Rough figures, taken from calculations and perturbed at random.

Our approximate r2SCAN estimate of the migration barrier (in all three dimensions) for migration of the F_O–v_O pair in scandium(III) oxide (Sc2O3) (Ia-3, No. 206, bixbyite, q=+3) (remark: The guest and the vacancy have formal charges of one sign, so they may repel, and be kept together only by the definition) is about 0.95 eV.
[approximate HSE06] The binding energy (positive if they attract) (between neutral defects) for the Ti_Ga-Zr_Ga complex in monoclinic gallia is about -0.14 eV.
Within the approximate r2SCAN approximation, the vacancy formation energy for migration of the Ge_Ta–v_Ta pair in elemental tantalum (Ta) (Im-3m, No. 229, bcc) takes the value 3.2 eV.
The table lists the approximate r2SCAN migration barrier (in all three dimensions) for migration of the Mg_Rh–v_Rh pair in metallic rhodium (Rh) (Fm-3m, No. 225, fcc) as about 1.91 eV.
